Surrogate-model predictions

zinc-blende ZnTe (space group F-43m), interstitial tin diffusion, 1+ charge state by ML-predicted r²SCAN => migration barrier 0.84 eV
tetragonal ZrO2 (space group P42/nmc), interstitial titanium diffusion, 4+ charge state by ML-predicted HSE06 => migration barrier 2.39 eV